Values estimated by a neural network for known or invented materials

We ran ML-DD-r2SCANH with spin-orbit coupling on Mg₂InNbN₄ (Pmn2₁, no. 31) and found that its excess of the least direct gap over the band gap by DD-r2SCANH is 0.155 eV. We ran ML-DD-r2SCANH with spin-orbit coupling on Sr₂SnS₄ (P2₁/m, no. 11) and found that its excess of the least direct gap over the band gap by DD-r2SCANH is 0.004 eV. We ran ML-DD-r2SCANH with spin-orbit coupling on NaSbTe₂ (C2/c, no. 15) and found that its excess of the least direct gap over the band gap by DD-r2SCANH is 0.053 eV. When Ba₂Ra₁₄V₈BrCl₇O₃₂ (R3m, no. 160) is calculated with ML-DD-r2SCANH with spin-orbit coupling, the excess of the least direct gap over the band gap by DD-r2SCANH is 0.004 eV.